Estimates for ideal, clean interfaces

Within surrogate r²SCAN+rVV10, rhombohedral titanium(III) oxide (0001) on a cubic ruthenium aluminide (100) substrate is found to have a work of separation of 3.58 J/m².
Within surrogate r²SCAN+rVV10, tetragonal tungsten disilicide (001) on a CaFe2O4-type strontium yttrium oxide (001) substrate (remark: this method failed a lab check: work of separation) is found to have a work of separation of 1.77 J/m².
Within surrogate r²SCAN+rVV10, cubic barium sulfide (100) on an orthorhombic ScAlN2 (010) [wurtzite (10-10)] substrate is found to have a work of separation of 0.87 J/m².
a silver (111) coating on hafnium silicate (101) (zircon structure) was studied in surrogate r²SCAN+rVV10 (remark: this method failed a lab check: a work of adhesion's change between two substrates), where its work of separation equals 0.94 J/m².
Within surrogate r²SCAN+rVV10, P6/mmm ThNi2(10-11) on Fm-3m CaS(100) (remark: this method failed a lab check: work of separation) is found to have a work of separation of 0.9 J/m².
a palladium (111) coating on K-terminated potassium magnesium fluoride (001) (cubic perovskite structure) was studied in surrogate r²SCAN+rVV10 (remark: this method failed a lab check: a work of adhesion's change between two substrates), where its work of separation equals 0.38 J/m².
cubic SrMg (110) on a cubic TmAu (100) substrate was studied in surrogate r²SCAN+rVV10, where its work of separation equals 2.1 J/m².
Within surrogate r²SCAN+rVV10, trigonal Co2AlSi2 (01-11) on an orthorhombic antimony selenide (100) substrate (remark: this method failed a lab check: work of separation) is found to have a work of separation of 1.07 J/m².